# A fitted model's guesses for real and hypothetical materials

According to ML-r2SCAN meta-GGA, CuSiF6 (R-3) has a refractive index of 1.509.
At the ML-HSEsol, of the electrons alone, at long wavelengths level, RbMg4P3 (P4/mmm, No. 123) shows a refractive index of 2.42.
At the ML-PBEsol+U, of the electrons alone, at long wavelengths level, CrPS4 (Cmcm) shows a refractive index of 2.75.
According to ML-r²SCAN and HSE06, Rb4VCoBr6F6 (P-3m1) has a refractive index of 1.80.
At the ML-HSE06 hybrid DFT level, LuY15O24 (C2, No. 5) shows a refractive index of 1.89.
According to ML-HSE06 hybrid DFT, Sr3Sn3BiAu3F24 (Pma2, No. 28) has a refractive index of 1.584.
At the ML-HSE06 hybrid DFT level, Sr7NiO8 (P4/mmm) shows a refractive index of 1.88.
At the ML-HSE06 hybrid DFT level, Ca2Be2Cd5Hg5O14 (P-1, No. 2) shows a refractive index of 2.07.
At the ML-HSE06 hybrid DFT level, MnSbTe2Br (Pnma) shows a refractive index of 3.24.
At the ML-HSE06 hybrid DFT level, CsPF4 (P21, No. 4) shows a refractive index of 1.412.
According to ML-r²SCAN and r²SCAN+rVV10, Y2Te3 (Imm2) has a refractive index of 2.87.
At the ML-HSE06 hybrid DFT level, RbZnPS4 (P21, No. 4) shows a refractive index of 1.98.
At the ML-HSE06 hybrid DFT level, Y8Ag2PoTeSO14 (P21, No. 4) shows a refractive index of 2.13.
According to ML-HSE06 hybrid DFT, NbCoSn half-Heusler has a refractive index of 4.52.
At the ML-PBE0, of the electrons alone, at long wavelengths level, Sr3Hf2O7 (I4/mmm, No. 139) shows a refractive index of 1.92.
At the ML-r²SCAN and r²SCAN+rVV10 level, CuCdSeI (Pna21) shows a refractive index of 2.56.
According to ML-r²SCAN and r²SCAN+rVV10, MnGe3Se6 (Pa-3) has a refractive index of 2.99.
According to ML-r²SCAN and r²SCAN+rVV10, Rb3BSb2 (C2/c, No. 15) has a refractive index of 2.17.
At the ML-HSE06 hybrid DFT level, Rb3BS3 (R-3c, No. 167) shows a refractive index of 1.75.
At the ML-HSE06 hybrid DFT level, Gd2In3BiS3O6 (Cmc21, No. 36) shows a refractive index of 2.33.
At the ML-r²SCAN+U and PBEsol+U level, VSe2O6 (P4cc, No. 103) shows a refractive index of 2.09.
At the ML-r²SCAN+U and HSE06 level, Fe5W(PO4)6 (P1, No. 1) shows a refractive index of 1.84.
At the ML-r²SCAN and r²SCAN+rVV10 level, Na2Be2ZnCd2SiSe8 (P3, No. 143) shows a refractive index of 2.34.
At the ML-HSE06 hybrid DFT level, In2GaN3 (I-4m2, No. 119) shows a refractive index of 2.58.